ML-r2SCAN gives orthorhombic Co3Zn (Pmm2, orthorhombic) a bulk modulus of 182 GPa.

ML-r2SCAN+U gives monoclinic Cr4FeO12Ti (C2, monoclinic) a bulk modulus of 64 GPa.

ML-r2SCAN gives Fe21C2As6 (Fm-3m) a bulk modulus of 151 GPa.

ML-r2SCAN gives CuMgF4 (P21/c) a bulk modulus of 95 GPa.

ML-r2SCAN gives tetragonal Au12PdSb (I4/mmm, tetragonal) a bulk modulus of 141 GPa.

ML-r2SCAN gives monoclinic Co2O14Sr9Zn4 (Pm, monoclinic) a bulk modulus of 95 GPa.

ML-r2SCAN gives rhombohedral Au12B2CeIr5V15 (R3m, rhombohedral) a bulk modulus of 163 GPa.

ML-r2SCAN predicts that tetragonal LaNi2PSn (P4/nmm, tetragonal) has a bulk modulus of 120 GPa.